Rough figures, taken from calculations and perturbed at random

θ-Al2O3 (space group C2/m), N on O's site next to a vacancy of Al by approximate HSE (remark: N_O–v_Al can rearrange into a lower defect) -> binding energy (positive if they attract) (N_O(0) + v_Al(-2) → N_O–v_Al(-2)) 1.44 eV
monoclinic zirconium(IV) oxide, (Sc_Zr + Hᵢ) complex by approximate HSE -> binding energy (positive if they attract) (Sc_Zr(-1) + H_i(+1) → Sc_Zr–H_i(0)) 0.8 eV